Machine-learning estimates, not calculations

tetragonal Nb3B2 (110)/orthorhombic InVO4 (010)
functional: ML-r²SCAN+rVV10
remark: this method failed a lab check: work of separation
interfacial work of separation: 3.01 J/m^2